Surrogate-model predictions for real and hypothetical materials (not calculations):

ML-DFT (r2SCAN) predicts that the (10-1) TeTiO4 surface (#12) has an ionization potential of 6.4 eV.
ML-r2SCAN+rVV10 with HSE06 band edges gives an I4/mmm In(110) contact on P42/mbc SeO2(100) (remark: this method failed a lab check) an n-type barrier height of 1.5 eV.